# Approximate values from a learned model for real and hypothetical materials

Within ML-PBEsol with spin–orbit coupling, BaCaMg3Al2Zn2Ga3 (P4/nmm) is found to have a ρ(300 K) of 21.7 micro-ohm cm.
Within ML-r²SCAN, Ni$_{2}$VIn (P4/mmm) is found to have a ρ(300 K) of 42.7 micro-ohm cm.
SrZn$_{5}$ (P6/mmm) was studied in ML-r²SCAN, where its ρ(300 K) equals 16.2 micro-ohm cm.
Within ML-r²SCAN, WRe$_{3}$N (Pmn2$_{1}$) is found to have a ρ(300 K) of 25.9 micro-ohm cm.